Properties predicted by machine learning for possibly hypothetical materials

[ML-DD-RSH-CAM] ordered Mg0.75Cd0.25O in Cmmm, Pd_Mg defect (remark: further charges may be stable): ε(+/0) − Ev = 3.11 eV
[ML-r²SCAN+rVV10 with HSE06 band edges] ML PdSe2 contacted by PdBi2 (remark: this method failed a lab check): Schottky barrier to the conduction band = 0.62 eV
[ML-r²SCAN+rVV10] Rb7Na3Hf4S13 in R3m, (11-20) surface: γ_surf = 0.52 J/m^2
[ML-r²SCAN] CeRu3B2 in P6/mmm: bulk elastic modulus = 237 GPa
[ML-HSE06 + SOC] GaP/In0.25Ga0.75P on In0.0625Al0.9375P(001) (remark: this method failed a lab check): valence-band offset (GaP minus In0.25Ga0.75P) = -0.03 eV
[ML-r²SCAN] YMg in R-3m, (0001) slab: E_ads(H) from r2SCAN = -0.95 eV
[ML-r²SCAN] LaPd2SnP in P4/nmm, (001) surface: vacuum work function = 4.35 eV
[ML-r²SCAN] NaMg2InS4 in I-42m (remark: without LO-TO splitting): ω_max(Γ) = 347 cm^-1
[ML-r²SCAN with HSE06 band edges] ordered AgInSe0.5S1.5 in P-421m, Vac_In defect, in the growth regime where the defect forms most readily (remark: further charges may be stable): ΔHf (EF = E_VBM + Eg/2) = 2.43 eV
[ML-r²SCAN] a-Al2O3 with a CaGa overlayer (remark: a learned potential made the glass; this method failed a lab check): effective gate work function φm,eff = 3.28 eV
[ML-r²SCAN+rVV10 with HSE06 band edges] Co(100) [Fm-3m] on top of Pb3P4(110) [Fdd2] (remark: this method failed a lab check): Schottky barrier to the conduction band = 0.32 eV
[an ML model of a dielectric-dependent hybrid + SOC] β-Al0.25In0.5Ga1.25O3/β-In1.75Al0.25O3 heterojunction, strained to β-Ga2O3 (−201) (remark: this method failed a lab check): valence-band offset (β-Al0.25In0.5Ga1.25O3 minus β-Al0.25In1.75O3) = -0.32 eV